compound; symmetry; theory; basal-plane hole effective mass [m₀]
rhombohedral Ba₃O₆Te; R-3, #148; ML-r2SCAN meta-GGA; 5.1
rhombohedral GeO₇PaTa; R3, #146; ML-r²SCAN+rVV10; 2.95
hexagonal I₂La; P6₃/mmc, #194; ML-r²SCAN+rVV10; 1.43
BrH4ClO4; I41/a; ML-r²SCAN+rVV10; 8.8
Ag4TiTe4; I-42m; ML-r²SCAN+rVV10; 0.83
rhombohedral CaO₁₂SbTiV₃; R3c, #161; ML-r2SCAN meta-GGA; 7.0
BaSbSe3; R3; ML-r2SCAN meta-GGA; 1.24
tetragonal Ag₂SiTe₄Zn; I-42m, #121; ML-r²SCAN+rVV10; 0.49
trigonal B₂Mg₄Mo₆O₂₅; P-3, #147; ML-r2SCAN meta-GGA; 16.6
trigonal CaO₆RuSe; P312, #149; ML-r2SCAN meta-GGA; 2.44
Mg3Cd2Rh10S20; R3m; ML-r²SCAN+rVV10; 3.7
rhombohedral HfK₂O₁₂U₃; R-3m, #166; ML-r2SCAN meta-GGA; 3.4